Surrogate-model predictions

Formula & Symmetry & System & Functional & Remark & Result \\
\hline
zinc-blende GaAs & - & Li on Ga's site next to interstitial Mn & ML-predicted HSE06 & - & binding energy for E_F pinned at mid-gap 1.52 eV \\
rutile SnO2 & - & Mg on Sn's site next to interstitial Ni & surrogate HSE06 & - & binding energy of the complex formed via Mg_Sn(-2) + Ni_i(+2) → Mg_Sn–Ni_i(0) 2.85 eV \\
antiferrodistortive SrTiO3 & - & complex of a Ca_Ti substitution and a Ga atom occupying a Sr site & ML-predicted HSE06 & - & binding energy (positive if they attract) (between neutral defects) 2.69 eV \\
alpha-quartz GeO2 & P3121 & Mn_i interstitial beside indium in place of one germanium atom & ML-estimated HSE06 & shallow levels aren't counted & transition level above valence band (+1/0) 3.69 eV \\
wurtzite AlN & - & C_Al-Na_Al complex & ML-estimated HSE06 & shallow levels aren't counted & -1/-3 ionization level above the VBM 5.03 eV \\
m-HfO2 & - & vacancy of O next to interstitial Cr & ML-estimated HSE06 & - & binding energy of the +6 complex -1.37 eV \\
α-Al2O3 & - & Nb_Al-Si_Al complex & ML-HSE06 & - & binding energy (positive if they attract) (Nb_Al(-1) + Si_Al(-2) → Nb_Al–Si_Al(-3)) 1.12 eV \\
A-type La2O3 & - & S in place of one O atom beside a Re atom occupying a La site & ML-HSE06 & - & binding energy of the complex formed via Re_La(+4) + S_O(+4) → Re_La–S_O(+8) -1.13 eV \\
monoclinic ZrO2 & P21/c & complex of the O vacancy and the O vacancy at nearest-neighbour separation & estimated HSE06 & shallow levels aren't counted & transition level above valence band (+3/+2) 3.49 eV \\
InGaZnO4 & P2/m & nearest-neighbour configuration of Sr occupying one Ga site and a single In vacancy, an ordered alloy & surrogate HSE06 & - & association energy for Sr_Ga(-1) + v_In(-2) → Sr_Ga–v_In(-3) 0.17 eV \\
alpha-quartz SiO2 & P3221 & As on Si's site next to Re on Si's site & ML-estimated HSE06 & shallow levels aren't counted & +1/0 ionization level above the VBM 3.31 eV \\
2H-WSe2 & - & Re on W's site next to interstitial Ni & surrogate HSE06 & shallow levels aren't counted & location of ε(+1/0) above the valence band edge 0.9 eV \\
HfZrO4 & Pc & Be on Hf's site next to Fe on Hf's site, an ordered alloy & ML-HSE06 & - & charge-neutral pair binding energy 0.82 eV \\
zinc-blende CdTe & - & extra O atom between lattice sites and one H atom in an interstitial position on neighbouring sites & surrogate HSE06 & - & equilibrium binding energy at the valence band's top 0.34 eV \\
zinc-blende SiGe & F-43m & extra C atom between lattice sites immediately neighbouring Ag on the Si sublattice, an ordered alloy & surrogate HSE06 & - & binding energy with the Fermi level at mid-gap 0.97 eV \\
rutile TiO2 & - & zinc replacing a titanium atom paired with zinc at a titanium site & ML-predicted HSE06 & - & complex binding energy with E_F at the host's own trapped hole's level 0.62 eV \\
bixbyite In2O3 & Ia-3 & Re on In's site next to interstitial F & estimated HSE06 & - & neutral complex dissociation energy 2.21 eV \\
bulk hexagonal BN & - & Co interstitial [+1] & ML-r2SCAN & - & migration enthalpy 0.15 eV \\
4H-SiC & - & nearest-neighbour configuration of substitutional Ga on the C site and the Ni interstitial & ML-HSE06 & - & binding energy (positive if they attract) (Ga_C(0) + Ni_i(+1) → Ga_C–Ni_i(+1)) 1.15 eV \\
rock-salt MgO & - & B on Mg's site next to interstitial F & surrogate HSE06 & shallow levels aren't counted & CBM-referenced depth of ε(+1/0) 5.82 eV \\
diamond (C) & - & nearest-neighbor pair of a carbon vacancy and platinum at a carbon site & ML-estimated HSE06 & - & complex binding energy with E_F at the conduction band's bottom 7.09 eV \\
cubic Y2O3 & Ia-3 & nearest-neighbor pair of a Be_i interstitial and zirconium on the yttrium site & ML-estimated HSE06 & shallow levels aren't counted & position of the +3/+1 level above the VBM 4.03 eV \\
rhombohedral perovskite LaAlO3 & - & vacancy on the O sublattice with the P-on-O substitution as its nearest neighbour & surrogate HSE06 & - & pair binding energy (P_O(+1) + v_O(+2) → P_O–v_O(+3)) 0.63 eV \\
zinc-blende GaP & - & Ca on Ga's site next to interstitial H & ML-HSE06 & - & binding energy (positive if they attract) (Fermi level at the valence band's top) 1 eV \\
ZnO & P63mc & Ti_int in charge state +4, wurtzite & ML-estimated HSE06 & - & long-range migration barrier 1.48 eV \\
wurtzite GaN & - & O on the N sublattice next to interstitial C & ML-estimated HSE06 & - & binding energy (positive if they attract) (O_N(+1) + C_i(-1) → O_N–C_i(0)) 1.22 eV \\
β-Ga2O3 & - & Fe on the Ga sublattice immediately neighbouring substitutional Fe on the Ga site & estimated HSE06 & - & association energy for Fe_Ga(0) + Fe_Ga(+1) → Fe_Ga–Fe_Ga(+1) 0.13 eV \\
diamond-cubic Ge & Fd-3m & Sb_Ge-Fe_i complex & ML-HSE06 & - & energy lowering upon pairing, Sb_Ge(+1) + Fe_i(+1) → Sb_Ge–Fe_i(+2) -0.28 eV \\
Si & Fd-3m & Fe migration by the interstitial mechanism, diamond-cubic, charge +2 & surrogate r2SCAN & - & migration barrier 0.68 eV \\
zinc-blende InP & F-43m & nearest-neighbor pair of a C_P substitution and aluminum on the indium site & ML-predicted HSE06 & - & binding energy (positive if they attract) (Fermi level at mid-gap) -0.08 eV \\
sinoite (Si2N2O) & - & Ag_Si substitutional defect in the first coordination shell of substitutional Ag on the Si site & ML-estimated HSE06 & - & binding energy, neutral complex from neutral partners 1.08 eV \\
AlAs & F-43m & I migration by the interstitial mechanism, zinc-blende, charge -1 & ML-r2SCAN & - & diffusion barrier 1.15 eV \\